ML-r2SCAN gives BaYPt2Sb2 (P-3m1, #164) an interband ε2 (3 eV) of 7.04.